Compound; Symmetry; Case; Method; Remark; Result
glassy HfAsSeS (atomic ratio Hf:As:Se:S = 14:37:40:9); -; -; ML-r2SCAN+rVV10; a learned potential made the glass; mean bond length 2.469 Å
Ga4MgO7; C2/c; T/K = 300; ML-DFT (r2SCAN); -; median free path (heat carriers) 35.8 nm
N4TiZn4; Pnma; -; ML-DFT (r2SCAN); -; estimated least direct gap 1.66 eV
I6PbRb4; R-3c; -; ML-r2SCAN+rVV10; -; mean phonon frequency 65.0 cm-1
Hf2I2S; R-3m; -; ML-r2SCAN+rVV10; -; plasmonic quality −ε1/ε2 at 633 nm 0.00
Sr2Rh3InSb4; P-4m2; -; ML-r2SCAN+rVV10; -; width of hyperbolic range 0.000 eV
Zn0.0625Cd0.3125Mg0.625S/Si0.59375Ge0.40625 on ZnSe(001); -; -; ML-HSE06 with spin–orbit coupling; -; estimated first layer's gap 3.42 eV
Tl3Sc5ZrO14; P321; -; ML-hybrid DFT (HSE06); -; reflectance below the gap 0.134
Ca5Cu3; I4/mcm; (001) surface; ML-DFT (r2SCAN); -; tensile surface stress averaged over directions 0.14 N/m
LuO4Pa; C2/m; substitutional F on the O site; ML-hybrid DFT (HSE06); further charges may be stable; transition level below conduction band (+1/0) 0.77 eV
glassy In–Ga–Zn–O (17.2 at.% In, 15.1 at.% Ga, 9.6 at.% Zn and 58.1 at.% O); -; -; ML-r2SCAN+rVV10; a learned potential made the glass; mean bond length 2.034 Å
CoGa2LaZn; P4/mmm; -; ML-DFT (r2SCAN); -; reflectance (dip in reflectance) 47.1 %